These calculated values have been blurred a little, so none is exact

According to approximate HSE06, Al on Sc's site next to Mg on Sc's site in C-type Sc2O3 (remark: the host may rearrange around Al_Sc–Mg_Sc(+1)) has a ε(+1/0) − E_V of -0.02 eV.